bilayer Fe₃S₄ by ML-r2SCAN+rVV10 (remark: this method failed a lab check) -> work of separation 0.38 J/m²
bilayer CdCl₂ by ML-r2SCAN+rVV10 (remark: this method failed a lab check) -> work of separation 0.18 J/m²
bilayer Ta₂PtS₆ by ML-r2SCAN+rVV10 (remark: this method failed a lab check) -> work of separation 0.34 J/m²
bilayer MoCdTeO₆ by ML-r2SCAN+rVV10 (remark: this method failed a lab check) -> work of separation 0.55 J/m²
bilayer LuCaS₂Se₆ by ML-r2SCAN+rVV10 (remark: this method failed a lab check) -> work of separation 0.30 J/m²
bilayer Bi₂TeSe₂ by ML-r2SCAN+rVV10 (remark: this method failed a lab check) -> work of separation 0.29 J/m²
bilayer NiO by ML-r2SCAN+rVV10 (remark: this method failed a lab check) -> work of separation 0.50 J/m²
bilayer CoTeS₃ by ML-r2SCAN+rVV10 (remark: this method failed a lab check) -> work of separation 0.45 J/m²
bilayer ZrS by ML-r2SCAN+rVV10 (remark: this method failed a lab check) -> work of separation 0.48 J/m²
bilayer OsS₂ by ML-r2SCAN+rVV10 (remark: this method failed a lab check) -> work of separation 0.45 J/m²
bilayer V₂NiS₆ by ML-r2SCAN+rVV10 (remark: this method failed a lab check) -> work of separation 0.36 J/m²
bilayer Ta₂PtSe₆ by ML-r2SCAN+rVV10 (remark: this method failed a lab check) -> work of separation 0.34 J/m²
bilayer Ta₃IrSe₈ by ML-r2SCAN+rVV10 (remark: this method failed a lab check) -> work of separation 0.34 J/m²
bilayer CoC₄N₂H₄Cl₂ by ML-r2SCAN+rVV10 (remark: this method failed a lab check) -> work of separation 0.30 J/m²
bilayer NaReO₂F₄ by ML-r2SCAN+rVV10 (remark: this method failed a lab check) -> work of separation 0.30 J/m²
bilayer MgBr2 by ML-r2SCAN+rVV10 (remark: this method failed a lab check) -> work of separation 0.17 J/m²
bilayer HfTeSe by ML-r2SCAN+rVV10 (remark: this method failed a lab check) -> work of separation 0.29 J/m²
bilayer Bi₂Se₃ by ML-r2SCAN+rVV10 (remark: this method failed a lab check) -> work of separation 0.29 J/m²
bilayer FeSe₂ by ML-r2SCAN+rVV10 (remark: this method failed a lab check) -> work of separation 0.42 J/m²
bilayer NbNi2Te3 by ML-r2SCAN+rVV10 (remark: this method failed a lab check) -> work of separation 0.36 J/m²
bilayer LiTi₂O₄(OH) by ML-r2SCAN+rVV10 (remark: this method failed a lab check) -> work of separation 0.48 J/m²
bilayer Ni₂CuO₂Br₂ by ML-r2SCAN+rVV10 (remark: this method failed a lab check) -> work of separation 0.28 J/m²
bilayer PdTeBr by ML-r2SCAN+rVV10 (remark: this method failed a lab check) -> work of separation 0.38 J/m²
bilayer La₂PBr₂ by ML-r2SCAN+rVV10 (remark: this method failed a lab check) -> work of separation 0.20 J/m²
bilayer HfOS₄ by ML-r2SCAN+rVV10 (remark: this method failed a lab check) -> work of separation 0.28 J/m²
bilayer BiSiTe by ML-r2SCAN+rVV10 (remark: this method failed a lab check) -> work of separation 0.31 J/m²
bilayer Bi₂Te₃ by ML-r2SCAN+rVV10 (remark: this method failed a lab check) -> work of separation 0.30 J/m²
bilayer Nb₂SiTe₄ by ML-r2SCAN+rVV10 (remark: this method failed a lab check) -> work of separation 0.33 J/m²
bilayer InTeI by ML-r2SCAN+rVV10 (remark: this method failed a lab check) -> work of separation 0.20 J/m²
bilayer MnBr₂ by ML-r2SCAN+rVV10 (remark: this method failed a lab check) -> work of separation 0.20 J/m²
bilayer CrTe₂F₂ by ML-r2SCAN+rVV10 (remark: this method failed a lab check) -> work of separation 0.35 J/m²
bilayer TcO₃F by ML-r2SCAN+rVV10 (remark: this method failed a lab check) -> work of separation 0.28 J/m²